# A fitted model's guesses

orthorhombic Mg3Nb2O8 (magnesium niobium oxide) in Cmce; ML-DFT (r2SCAN) (remark: without LO-TO splitting); top zone-centre optical mode: 886 cm-1
(111)-oriented cubic aluminum monosulfide surface in Fm-3m; ML-DFT (r2SCAN); workfunction: 4.43 eV
tetragonal Fe4RhSi (iron rhodium silicide) in P4/mmm, (001) face; ML-DFT (r2SCAN); workfunction: 4.82 eV
monoclinic BaCaTiPdF12 in C2/m; ML-DFT (r2SCAN); electron effective mass m*: 11.8 m_0
interface of Cd0.125Mg0.875S0.9375Se0.0625 with In0.375Al0.25Ga0.375As0.25P0.75, strained to In0.125Ga0.875P (110); ML-HSE06+SOC (remark: this method failed a lab check); VBO (Cd0.125Mg0.875S0.9375Se0.0625 − In0.375Al0.25Ga0.375As0.25P0.75): -1.95 eV
orthorhombic Ge2N3H in Cmc21; ML-DFT (r2SCAN); ΔHf: -0.19 eV/atom
hexagonal ruthenium in P63/mmc, dilute Mg impurity; ML-DFT (r2SCAN); solution energy E_sol (elemental solute reference): 0.97 eV
tetragonal GeCu4Al8 in I4/mmm, interchange of one Al atom and one Cu atom, charge: 0; ML-DFT (r2SCAN); total energy change on exchanging the positions of two nearby atoms: 0.45 eV
monoclinic Ba6Cr3Fe2AsO18 in P21/c; ML-hybrid DFT (HSE06); ε_inf: 4.67
triclinic BaSi7P10 in P1; ML-hybrid DFT (HSE06); ε_inf: 9.6
orthorhombic BiAuS2 (bismuth gold sulfide) in Pnma; ML-HSE06+D3; estimated bandgap energy: 1.59 eV
a-Zr-Nb-O (cation ratio Zr:Nb = 73:27); ML-r²SCAN+rVV10 (remark: a learned potential made the glass); dens.: 5.31 g/cm³
rhombohedral intermetallic Nb2Fe3Sn2 in R3m; ML-hybrid DFT (HSE06); estimated bandgap energy: 0.30 eV
amorphous Fe63B32Si5; ML-DFT (r2SCAN) (remark: a learned potential made the glass); energy of formation from the elements: -0.05 eV/atom
BL Ag2TeCl(H2As); ML-r²SCAN+rVV10 (remark: this method failed a lab check); work of adhesion (Wad): 0.351 J m-2
rhombohedral La3Ni6PtB2 (lanthanum nickel platinum boride) in R3m; ML-DFT (r2SCAN); ΔHf: -0.48 eV/atom
a-Pr0.5Si0.5O1.07N0.46 gate dielectric on monolayer MoS2; ML-r²SCAN with hybrid band edges (remark: a learned potential made the glass; this method failed a lab check; 4f levels left out); CBO (Pr0.5Si0.5O1.07N0.46 − MoS2): 2.85 eV
(011)-oriented orthorhombic intermetallic Sm3GaHf surface in Pnma; ML-RPBE; DFT (RPBE) adsorption energy for N*: -2.59 eV
tetragonal MgTe3 (magnesium telluride) in P4/nmm; ML-DFT (r2SCAN); B0: 38.9 GPa
LaInO3/SrZr0.75Hf0.25O3 on Ba0.5Sr0.5Hf0.25Sn0.75O3(001); an ML model of a dielectric-dependent hybrid+SOC (remark: this method failed a lab check); CBO (SrZr0.75Hf0.25O3 − LaInO3): 0.48 eV
monoclinic Fr2GaAlSe4 (francium gallium aluminum selenide) in C2; ML-r²SCAN+rVV10; low-frequency dielectric constant: 7.9
a-Hf35Mg4.3O33.4N27.3; ML-r²SCAN+rVV10 (remark: a learned potential made the glass); energy of formation from the elements: -2.73 eV/atom
monoclinic Cs3K2Ho10Te15 (cesium potassium holmium telluride) in C2/m; ML-DFT (r2SCAN); free-carrier plasma frequency: 1.95 eV
NiSi2(111)/monolayer h-BN; ML-r²SCAN+rVV10 with HSE06 band edges (remark: this method failed a lab check); Ec − EF at the interface: 3.20 eV
a-Si21.8Ta12.8O45.1N20.3; ML-DFT (r2SCAN) (remark: a learned potential made the glass); form. energy: -2.23 eV/atom
Y3Si4 in P42/mnm, (100) surface; ML-DFT (r2SCAN); workfunction: 3.57 eV
orthorhombic MgHf2As4 (magnesium hafnium arsenide) in Cmcm, neutral point defect V_As, As-rich; ML-DFT (r2SCAN); formation energy E_f: 1.09 eV
orthorhombic intermetallic Ca5Y2Pt17 in Cmm2; ML-DFT (r2SCAN); B0: 155 GPa
Al with Hf in solid solution (800 K); ML-DFT (r2SCAN); ΔG_seg at grain boundaries: -0.32 eV
a-Mg28.9Hf15.6O46.7N8.9; ML-r²SCAN with HSE06's shift (remark: a learned potential made the glass; this method failed a lab check); estimated E_Tauc: 4.19 eV
triclinic NiAlW2O8 (nickel aluminum tungsten oxide) in P1; ML-r²SCAN+U; rigidity modulus: 96 GPa
Ti11O14 in P-1; ML-r²SCAN+U; estimated bandgap energy: 0.33 eV